Estimates from a network trained on simulations (not calculations).

[ML-r2SCAN] CsRbSiSeS2 [C2/m]: elastic constant (C44) = 6.9 GPa
[ML-r²SCAN+rVV10] Si7H8O2S [P-1]: elastic constant (C44) = 8.0 GPa
[ML-r2SCAN] Si5Ni4 [I4/mmm]: elastic constant (C44) = 86.0 GPa
[ML-r²SCAN+rVV10] Ba2AuGaN [Pbam]: elastic constant (C44) = 19.7 GPa
[ML-r2SCAN] ScMn11Al2Ge9 [I4/mmm]: elastic constant (C44) = 64.5 GPa
[ML-r2SCAN] V4SnSb2 [I4/mcm]: elastic constant (C44) = 58.3 GPa
[ML-r²SCAN+rVV10] Ba3Cd2Sn5Te6S4 [P1]: elastic constant (C44) = 16.9 GPa
[ML-r2SCAN] Ca3Si4In2 [C2/m]: elastic constant (C44) = 33.6 GPa
[ML-r2SCAN] Sr2TiAu3Ge4 [P-4m2]: elastic constant (C44) = 32.7 GPa
[ML-r2SCAN] STi4N3 [P3m1]: elastic constant (C44) = 160.2 GPa
[ML-r²SCAN+U] Mn2Au2O5 [P21/m]: elastic constant (C44) = 36.9 GPa
[ML-r²SCAN+rVV10] SrGe3Te4 [Cmmm]: elastic constant (C44) = 24.6 GPa
[ML-r2SCAN] La6YV8Zn7 [Pm]: elastic constant (C44) = 33.2 GPa
[ML-r²SCAN+rVV10] Si7H7IS2O3 [P-1]: elastic constant (C44) = 5.9 GPa
[ML-r2SCAN] Ba2Mg4Si3Sb [P-4m2]: elastic constant (C44) = 36.2 GPa
[ML-r2SCAN] LaY7ZnNi2Pt6 [C2/m]: elastic constant (C44) = 31.9 GPa
[ML-r2SCAN] AlIn3B4 [Amm2]: elastic constant (C44) = 13.0 GPa
[ML-r²SCAN+rVV10] C12H34Cl2N4O2P2Pt [P-1]: elastic constant (C44) = 6.1 GPa
[ML-r2SCAN] Na2Ag2TeSO4 [P-3m1]: elastic constant (C44) = 11.6 GPa
[ML-r2SCAN] CaSi2Pt2Au5 [Cm]: elastic constant (C44) = 31.1 GPa
[ML-r2SCAN] BaLa2In2Se7 [P4_2/mnm]: elastic constant (C44) = 19.6 GPa
[ML-r²SCAN+rVV10] CaCoGe [P4/nmm]: elastic constant (C44) = 39.9 GPa
[ML-r2SCAN] Sr4Co7Si6 [Im-3m]: elastic constant (C44) = 61.0 GPa
[ML-r²SCAN+U] CaMn3O(PO4)3 [P2_1/m]: elastic constant (C44) = 50.1 GPa